| Compound | Symmetry | System | Functional | Remark | Result |
|---|---|---|---|---|---|
| MnTa on amorphous Al2O3 with 7 O/nm² between them | - | - | ML-r2SCAN meta-GGA | a learned potential made the glass; this method failed a lab check | gate electrode EWF 4.59 eV |
| Nb5PtZr | P4/mmm, #123 | (0 0 1) facet | ML-r2SCAN meta-GGA | - | work function Φ 3.96 eV |
| Co6RuMg | P4/mmm, #123 | - | ML-r2SCAN meta-GGA | - | predicted band gap 0.00 eV |
| Ti12In3Sb | Pmmm | - | ML-r2SCAN meta-GGA | - | predicted band gap 0.00 eV |